ML-r2SCAN shifted to the HSE06 gap predicts that TeO3 (Pbcm, No. 57) has an optical absorption edge at 10 μm⁻¹ (direct transitions only) of 4.36 eV.
ML-r2SCAN+rVV10 shifted to the HSE06 gap gives potassium rubidium indium chloride (KRb2InCl4) (R-3m, No. 166) an optical absorption edge at 10 μm⁻¹ (direct transitions only) of 4.59 eV.
ML-r2SCAN+rVV10 shifted to the HSE06 gap gives Ag2GeTe2Se (Cmc2_1, No. 36) an optical absorption edge at 10 μm⁻¹ (direct transitions only) of 1.46 eV.
ML-r2SCAN+rVV10 shifted to the HSE06 gap gives LaAlP2Se8 (P222, No. 16) an optical absorption edge at 10 μm⁻¹ (direct transitions only) of 3.04 eV.
ML-r2SCAN shifted to the HSE06 gap gives Ca3NdB5O12 (Pccn, No. 56) an optical absorption edge at 10 μm⁻¹ (direct transitions only) of 7.85 eV.
ML-r2SCAN+U shifted to the HSE06 gap gives zirconium nickel molybdenum oxide (ZrNi2MoO6) (R-3, No. 148) an optical absorption edge at 10 μm⁻¹ (direct transitions only) of 2.17 eV.
ML-r2SCAN shifted to the HSE06 gap + spin-orbit coupling predicts that BeSi(AsO4)2 (P-4, No. 81) has an optical absorption edge at 10 μm⁻¹ (direct transitions only) of 7.05 eV.
ML-r2SCAN+rVV10 shifted to the HSE06 gap predicts that Tl15H15ClN4O4 (P-1, No. 2) has an optical absorption edge at 10 μm⁻¹ (direct transitions only) of 2.47 eV.
ML-r2SCAN+rVV10 shifted to the HSE06 gap gives gold scandium telluride (AuScTe2) (P2_1/c, No. 14) an optical absorption edge at 10 μm⁻¹ (direct transitions only) of 1.62 eV.
ML-r2SCAN shifted to the HSE06 gap gives kotoite-type Cd3(BO3)2 an optical absorption edge at 10 μm⁻¹ (direct transitions only) of 5.55 eV.
ML-r2SCAN shifted to the HSE06 gap predicts that CaPbTeO6 (P2_1/m, No. 11) has an optical absorption edge at 10 μm⁻¹ (direct transitions only) of 4.01 eV.
ML-r2SCAN+rVV10 shifted to the HSE06 gap predicts that SiAs2Se7 (P-1) has an optical absorption edge at 10 μm⁻¹ (direct transitions only) of 2.53 eV.
ML-r2SCAN+rVV10 shifted to the HSE06 gap gives C6H5PCl2O2 (P2_1/c, No. 14) an optical absorption edge at 10 μm⁻¹ (direct transitions only) of 5.14 eV.
ML-r2SCAN shifted to the HSE06 gap gives Rb4HfO3(NH2)2 (P-6, No. 174) an optical absorption edge at 10 μm⁻¹ (direct transitions only) of 5.46 eV.
ML-r2SCAN shifted to the HSE06 gap gives K2H2S (I4/mmm) an optical absorption edge at 10 μm⁻¹ (direct transitions only) of 4.93 eV.
ML-r2SCAN shifted to the HSE06 gap gives BeSi2Ag2TeS4 (P1, No. 1) an optical absorption edge at 10 μm⁻¹ (direct transitions only) of 3.41 eV.